Zn13Al3 in No. 38, zinc interstitial migration, path: the easiest | ML-r2SCAN on a learned potential's paths | migration barrier: 0.04 eV
LuAlO3 in No. 155, Vac_O migration, ion charge: -2, path: the easiest | ML-HSE06 on a learned potential's paths | migration barrier: 0.68 eV